# Properties predicted by machine learning for known or invented materials (not first-principles results)

Calculations on ClCs3O5 (Cmcm, No. 63) with ML-r2SCANh, of the electrons alone, at long wavelengths yield an optical birefringence of 0.024.
Calculations on CsAgBr2 (Cmcm) with ML-r2SCAN, of the electrons alone, at long wavelengths yield an optical birefringence of 0.052.
Calculations on La2O6S3ScTm2Y (P21/c, No. 14) with ML-r2SCAN meta-GGA yield an optical birefringence of 0.088.
Calculations on CuF6PbZn (C2/c, No. 15) with ML-HSE06 hybrid DFT yield an optical birefringence of 0.030.
Calculations on Fe2Ti4O9 (C2/c) with ML-r2SCAN+U and HSE06 yield an optical birefringence of 0.180.
Calculations on Fr(Sb3)F (P63/mmc) with ML-HSE06, of the electrons alone, at long wavelengths yield an optical birefringence of 1.025.
With ML-HSE06 hybrid DFT, we obtain for GaLi3Mo2O14Sb2 (P-1, No. 2) an optical birefringence of 0.091.
With ML-HSE06 hybrid DFT, we obtain for BaGeO8V2 (P-3, No. 147) an optical birefringence of 0.041.
With ML-r2SCAN+U+rVV10 and HSE06, we obtain for CaCoF12MgNi (P-1, No. 2) an optical birefringence of 0.088.
Calculations on AgCs3O23Pt8Sr8 (Pna21, No. 33) with ML-HSE06, on the structure from r2SCAN, of the electrons alone, at long wavelengths yield an optical birefringence of 0.428.
Calculations on BaCr2(P2O7)2 (P-1) with ML-HSE06 hybrid DFT yield an optical birefringence of 0.041.
Calculations on Ca3O12Sb2SrY2 (R3, No. 146) with ML-HSE06 hybrid DFT yield an optical birefringence of 0.007.
With ML-HSE06 hybrid DFT, we obtain for TbS(SH) (P21/m) an optical birefringence of 0.115.
With ML-HSE06 hybrid DFT, we obtain for BiO8P2V (P-4m2, No. 115) an optical birefringence of 0.064.
Calculations on HfO5Se (C2/c, No. 15) with ML-HSE06 hybrid DFT yield an optical birefringence of 0.114.
With ML-r2SCAN meta-GGA, we obtain for Br3GaO9 (P63, No. 173) an optical birefringence of 0.103.
With ML-HSE06 hybrid DFT, we obtain for GdNaSe2 (R-3m, No. 166) an optical birefringence of 0.295.
With ML-HSE06 hybrid DFT, we obtain for FeO8SbSn2 (Immm, No. 71) an optical birefringence of 0.138.
Calculations on AlDyS3 (P31m, No. 157) with ML-r2SCAN0, of the electrons alone, at long wavelengths yield an optical birefringence of 0.115.
With ML-r2SCAN and r2SCAN+rVV10, we obtain for AsBaMgPSr (Cmc21, No. 36) an optical birefringence of 0.052.
With ML-r2SCAN+U and HSE06, we obtain for CrO6TbTe (P-31c, No. 163) an optical birefringence of 0.142.
With ML-PBE0, of the electrons alone, at long wavelengths, we obtain for HfO6SiSn (P-1, No. 2) an optical birefringence of 0.068.
Calculations on Hg3MgO6Zn2 (C2/m, No. 12) with ML-r2SCANh, of the electrons alone, at long wavelengths yield an optical birefringence of 0.289.
With ML-HSE06 hybrid DFT, we obtain for Sr3TaSb3O (Pnma) an optical birefringence of 0.479.